Rough figures, taken from calculations and perturbed at random

compound & symmetry & system & theory & remark & result \\
\hline
alpha-SnO & P4/nmm & Na on Sn's site next to a vacancy of Sn & approximate HSE06 & - & pairing energy (neutral pair from neutral constituents, energy released on pairing) -0.11 eV \\
beta-gallium sesquioxide & #12 & In–Mg defect pair (InGa–MgGa) & approximate HSE06 & - & (0/-) thermodynamic transition level above the valence band edge 1.06 eV \\
zinc telluride & - & N–vacancy defect pair (NTe–VZn) & approximate HSE06 & N_Te–v_Zn can rearrange into a lower defect & pairing energy (E_F at midgap, energy released on pairing) -0.91 eV \\
germanium & - & As–P defect pair (AsGe–PGe) & approximate HSE06 & - & (+/0) thermodynamic transition level above the valence band edge -0.08 eV \\
monoclinic ZrO2 & P21/c & Mg on Zr's site next to Y on Zr's site & approximate HSE06 & the host may rearrange around Mg_Zr–Y_Zr(+2); the host may rearrange around Mg_Zr(+2); the host may rearrange around Y_Zr(+1) & pairing energy (Fermi level at the host's own trapped hole's level, energy released on pairing) 1.17 eV \\
4H-carborundum & - & Be–F defect pair (BeSi–FC) & approximate HSE06 & - & (+/-) thermodynamic transition level above the valence band edge 2.25 eV \\
2H-moly disulfide & - & C–O defect pair (CS–OS) & approximate HSE06 & C_S–O_S(-1) has its parts in two layers; at or just beyond a band edge in HSE06 & (-/2-) thermodynamic transition level below the conduction band edge 0.08 eV \\
aluminium nitride & - & B–Ga defect pair (BAl–GaAl) & approximate HSE06 & - & (+/0) thermodynamic transition level above the valence band edge 0.72 eV \\
monoclinic HfO2 & P21/c & C on O's site next to S on O's site & approximate HSE06 & a level of C_O–S_O may be missing & (+/0) thermodynamic transition level above the valence band edge 3.34 eV \\
α-quartz silicon(IV) oxide & #154 & S–Sn defect pair (SO–SnSi) & approximate HSE06 & the host may rearrange around S_O–Sn_Si(-1) & (0/-) thermodynamic transition level above the valence band edge 6.54 eV \\
gallium mononitride & - & Be–F defect pair (Be_Ga–Fᵢ) & approximate HSE06 & Be_Ga–F_i can rearrange into a lower defect; F_i can rearrange into a lower defect & pairing energy ((Be_Ga–Fᵢ) (q = -1) from Be_Ga (q = -1) + Fᵢ (q = 0), energy released on pairing) 0.91 eV \\
cadmium(II) telluride & - & Na–H defect pair (Na_Cd–Hᵢ) & approximate HSE06 & - & pairing energy (E_F at the CBM, energy released on pairing) 0.2 eV \\
indium monophosphide & - & P–Si defect pair (PIn–SiIn) & approximate HSE06 & - & pairing energy (E_F at the VBM, energy released on pairing) -0.46 eV \\
rutile SnO2 & P42/mnm & Ga on Sn's site & approximate HSE06 & - & (+/0) thermodynamic transition level above the valence band edge 0.23 eV \\
cubic diamond (carbon) & - & As–C defect pair (As_C–Cᵢ) & approximate HSE06 & - & pairing energy ((As_C–Cᵢ) (q = -1) from As_C (q = 0) + Cᵢ (q = -1), energy released on pairing) 4.69 eV \\
InGaZnO4 & P2/m & W on In's site next to a vacancy of Ga, an ordered alloy & approximate HSE06 & W_In–v_Ga(0) can rearrange into a lower defect; W_In–v_Ga can rearrange into a lower defect; W_In(+3) may not be converged; the host may rearrange around v_Ga(0); v_Ga can rearrange into a lower defect & pairing energy (E_F at midgap, energy released on pairing) 2.54 eV \\